compound; symmetry; case; theory; remark; result
Sr6PtAg5; No. 65; (010) surface plane; ML-r²SCAN; -; electron work function 2.59 eV
Li2IBr·2H2O; No. 25; (010) surface plane; ML-r2SCAN+rVV10; -; surface energy per unit area 0.24 J m⁻²
Li2MnTe2; No. 160; -; ML-r²SCAN; -; shear modulus G 11.9 GPa
Sn0.55Zn0.36Al0.09O1.595 glass; -; -; ML-r2SCAN+rVV10; a learned potential made the glass; dens. 6.09 g/cm3
MgZn2O3; No. 71; -; ML-r²SCAN; -; high-frequency relative permittivity 4.04
Au3Zn on amorphous Al2O3; -; -; ML-r²SCAN; a learned potential made the glass; unrelaxed W_sep 0.81 J m⁻²
Sn6IrTe3N2; No. 12; -; ML-r2SCAN+rVV10; -; plasma frequency 2.90 eV
Ti4C3O; No. 166; (01-18) surface plane; ML-r²SCAN; -; surface energy per unit area 1.59 J m⁻²
Ag2CdSiO4; No. 31; -; ML-r²SCAN; -; average linear thermal expansion coefficient at room temperature 6.5 ppm/°C
ordered Sr0.5Ca0.5CO3; No. 26; Ba_O; ML-r2SCAN with HSE06 band edges; further charges may be stable; charge-state transition level (0/+1) referenced to the VBM 3.88 eV
hexagonal Nb4AlC3 (0001)/cubic SrSe (100) contact; -; -; ML-r2SCAN+rVV10 with HSE06 band edges; this method failed a lab check; Φ_Bn 0.14 eV
Sr3In2N4; Pnna; at 300 K; ML-r²SCAN; -; lattice thermal conductivity κ_l in the absence of isotopic disorder 2.14 W/(m·K)